# Machine-learning estimates for materials that may not exist (not calculations)

We ran ML-r²SCAN on Sc$_{5}$Cu$_{4}$In [P4/mmm, no. 123] and found that its shear elastic modulus is 44 GPa.

When Ni$_{4}$Sn$_{7}$PdO$_{20}$ [C222$_{1}$, no. 20] is calculated with ML-r2SCAN+U and HSE06, the high-frequency dielectric constant is 4.5.

When non-crystalline Zr$_{0.31}$Si$_{0.31}$Sr$_{0.26}$Al$_{0.12}$O$_{1.68}$ is calculated with ML-r2SCAN+rVV10 (remark: a learned potential made the glass), the Young modulus is 83 GPa.

When single-layer SnSe$_{2}$ in contact with Ti$_{3}$C$_{2}$Cl$_{2}$ is calculated with ML-r2SCAN+rVV10, the work of separation without relaxation is 0.2 J m-2.

When TiTa5C3N [P1] is calculated with ML-r²SCAN, the compression modulus is 282 GPa.

When V$_{3}$Sn$_{21}$MoWO$_{54}$ [R$\bar{3}$, no. 148] is calculated with ML-r²SCAN (remark: without LO-TO splitting), the top zone-centre optical mode is 793 cm⁻¹.

When Zr$_{3}$TiS$_{6}$ [C2/c, no. 15] is calculated with ML-r²SCAN, the bulk resistivity at room temperature is 104 μΩ-cm.

We ran ML-HSE06 on BaYBO$_{4}$ [Pmm2, no. 25] and found that its predicted electronic band gap is 5.4 eV.

We ran ML-r²SCAN on Sc$_{2}$Te$_{2}$Se(100) [Cmc2$_{1}$, no. 36] and found that its r2SCAN-calculated fluorine adsorption energy ΔE_F is -0.9 eV.

We ran ML-r2SCAN+rVV10 on Se$_{13}$H$_{13}$ClO$_{5}$ [C2, no. 5] and found that its CBM effective mass is 2.0 m_0.

We ran ML-r²SCAN on Ti$_{6}$MnFe [I4/mmm, no. 139] and found that its Drude plasma energy ħΩ_p is 3.1 eV.

When Y3Ni3Ga8 [Immm] is calculated with ML-r²SCAN, the Drude plasma energy ħΩ_p is 3.0 eV.

We ran ML-r²SCAN on BaGeS3 [P21/c] and found that its CBM effective mass is 1.2 m_0.

When NaNiS2 [R-3m] is calculated with ML-r2SCAN+U (remark: without LO-TO splitting), the top zone-centre optical mode is 362 cm⁻¹.

We ran ML-HSE06 + spin-orbit coupling on Si0.3125Ge0.6875/Si0.625Ge0.375 on Si0.75Ge0.25(001) (remark: this method failed a lab check) and found that its E$_{c}$(Si$_{0.625}$Ge$_{0.375}$) - E$_{c}$(Si$_{0.3125}$Ge$_{0.6875}$) is -0.1 eV.

We ran ML-r²SCAN on an Os$_{3}$Sn/ZrO$_{2}$ gate stack, with 4.5 interfacial O atoms per nm² (remark: a learned potential made the glass) and found that its ideal work of separation with unrelaxed surfaces is 2.1 J m-2.

We ran ML-r2SCAN+rVV10 on single-layer SnSe$_{2}$ in contact with Rh(111) and found that its work of separation without relaxation is 3.3 J m-2.

When C$_{20}$H$_{14}$CdN$_{16}$Te$_{2}$ [P$\bar{1}$, no. 2] is calculated with ML-r2SCAN+rVV10, the CBM effective mass is 6 m_0.

We ran ML-r2SCAN+rVV10 on single-layer InSe in contact with TaN(100) and found that its work of separation without relaxation is 2.6 J m-2.

We ran ML-r2SCAN+rVV10 with HSE06 band edges on the MgO$_{2}$H$_{2}$(0001)/CuGaSe$_{2}$(101) interface and found that its E$_{v}$(MgO$_{2}$H$_{2}$) - E$_{v}$(CuGaSe$_{2}$) is -0.2 eV.

When the K-terminated KMgF$_{3}$(001)/Au(001) interface is calculated with ML-r2SCAN+rVV10 with HSE06 band edges, the n-type Schottky barrier height is 6.0 eV.

We ran an ML model of a dielectric-dependent hybrid + spin-orbit coupling on the junction between NaNbO$_{3}$ and K$_{0.5}$Ag$_{0.5}$Ta$_{0.75}$Sb$_{0.25}$O$_{3}$ grown on GdScO$_{3}$(001) (remark: this method failed a lab check) and found that its E$_{c}$(K$_{0.5}$Ag$_{0.5}$Ta$_{0.75}$Sb$_{0.25}$O$_{3}$) - E$_{c}$(NaNbO$_{3}$) is 0.6 eV.

When a film of Mg$_{0.6}$La$_{0.4}$O$_{1.2}$ on GaN is calculated with ML-r2SCAN with hybrid band edges (remark: a learned potential made the glass; this method failed a lab check), the electron tunneling barrier is 1.4 eV.

When Sr$_{8}$MnGe$_{3}$Ru$_{8}$N$_{4}$ [C2/m, no. 12] is calculated with ML-r²SCAN, the E$_{f}$ is -0.5 eV per atom.

We ran ML-r²SCAN on a neutral Si vacancy in BeGaSiP3 [C2] (Si-rich) and found that its formation energy is 3.3 eV.

We ran ML-r2SCAN, quasi-harmonic to first order on Ca$_{3}$Rh$_{4}$Al$_{12}$ [P6$_{3}$/mmc, no. 194] and found that its α$_{V}$/3 at 300 K (r2SCAN) is 10 10⁻⁶/K.

We ran ML-r2SCAN with HSE06 band edges on Ga$_\text{Si}$ in OSi [P2$_{1}$3, no. 198] (remark: further charges may be stable) and found that its (0/-) CTL above the VBM is 0.8 eV.

We ran ML-r²SCAN on a film of InP$_{3}$ on CdTe(110) and found that its interface energy per unit area is 0.8 J m-2.

When Nb4SnGe3 [P63/mmc] is calculated with ML-r²SCAN, the E$_{f}$ is -0.3 eV per atom.

We ran ML-r²SCAN on the Cu host with Rh solute at T = 500 K and found that its grain-boundary segregation free energy ΔG$_{seg}$ is -0.1 eV.

We ran ML-HSE06 + spin-orbit coupling on Al0.1875Ga0.8125As/In0.625Ga0.375As0.75P0.25 on GaAs(001) (remark: this method failed a lab check) and found that its E$_{v}$(Al$_{0.1875}$Ga$_{0.8125}$As) - E$_{v}$(In$_{0.625}$Ga$_{0.375}$As$_{0.75}$P$_{0.25}$) is -0.2 eV.

We ran ML-r2SCAN+rVV10 on CaVAgBi [Pmmm, no. 47] and found that its shear elastic modulus is 31 GPa.